# Learned estimates of DFT results

With ML-r2SCAN meta-GGA, we obtain for Mg4Sn3As6Te (R3) an electronic permittivity by r2SCAN of 9.1. Calculations on CrSbO3 (R3m, rhombohedral) with ML-HSE06 hybrid DFT yield an electronic permittivity of 4.90. With ML-HSE06 hybrid DFT, we obtain for RbPrTa2O7 (rubidium praseodymium tantalum oxide) (Cmc21, orthorhombic) an electronic permittivity of 3.82. Calculations on K2Li2LaS4 (potassium lithium lanthanum sulfide) (C2/m, monoclinic) with ML-r2SCAN meta-GGA yield an electronic permittivity of 4.13. Calculations on BaSr2Ni2PdC6 (P41) with ML-r2SCAN meta-GGA yield an electronic permittivity of 9.8. Calculations on ScTi2VO6 (scandium titanium vanadium oxide) (P1, triclinic) with ML-r2SCAN+U and HSE06 yield an electronic permittivity of 5.75. Calculations on SrGd2O4 (strontium gadolinium oxide) (Fd-3m, cubic) with ML-r2SCAN and HSE06 yield an electronic permittivity of 3.48. Calculations on Hg2GaCd2AlCs2Te8 (P21/c, monoclinic) with ML-r2SCAN meta-GGA yield an electronic permittivity by r2SCAN of 6.87. With ML-r2SCAN meta-GGA, we obtain for RbZn2LaO3Cl2 (R32, rhombohedral) an electronic permittivity of 2.95. Calculations on CSn (P63mc, hexagonal) with ML-HSEsol yield an electronic permittivity of 8.7. With ML-r2SCAN meta-GGA, we obtain for RbNbF6 (rubidium hexafluoroniobate(V)) (R-3, rhombohedral) an electronic permittivity by r2SCAN of 2.12. With ML-r2SCAN+U and HSE06, we obtain for PrMnBiO5 (praseodymium manganese bismuth oxide) (P-1, triclinic) an electronic permittivity of 5.50. Calculations on MgZrW3O12 (magnesium zirconium tungsten oxide) (Fm-3m, cubic) with ML-r2SCAN meta-GGA yield an electronic permittivity by r2SCAN of 2.92. With ML-r2SCAN meta-GGA, we obtain for C2O2N2Br2 (P212121, orthorhombic) an electronic permittivity by r2SCAN of 2.90. Calculations on NaTlBr4 (sodium thallium bromide) (P21/c, monoclinic) with ML-r2SCAN meta-GGA yield an electronic permittivity by r2SCAN of 3.58. Calculations on AlInFe2Ag4O8 (C2/m, monoclinic) with ML-r2SCANh yield an electronic permittivity of 5.57. Calculations on narsarsukite (TiNa2Si4O11) with ML-r2SCAN meta-GGA yield an electronic permittivity by r2SCAN of 2.73. With ML-HSE06 hybrid DFT, we obtain for Ti2PbO6 (titanium lead oxide) (Pbcn, orthorhombic) an electronic permittivity of 5.73. Calculations on K2ZnTe2 (Cmc21) with ML-r2SCAN meta-GGA yield an electronic permittivity of 5.04. With ML-HSE06 hybrid DFT, we obtain for CsRbMg2H6 (cesium rubidium magnesium hydride) (R-3m, rhombohedral) an electronic permittivity of 3.24. With ML-HSE06 hybrid DFT, we obtain for KRb2Li3La2F12 (R3) an electronic permittivity of 2.16. Calculations on Sc2ZrO5 (scandium zirconium oxide) (Cmcm, orthorhombic) with ML-HSE06, on the structure from r2SCAN yield an electronic permittivity in HSE06 of 3.67. With ML-r2SCAN meta-GGA, we obtain for ordered Mg0.2Zn0.8Se (I-4, tetragonal) an electronic permittivity by r2SCAN of 5.88. With ML-HSE06 hybrid DFT, we obtain for MnY2O4 (manganese yttrium oxide) (P42/mbc, tetragonal) an electronic permittivity of 3.74.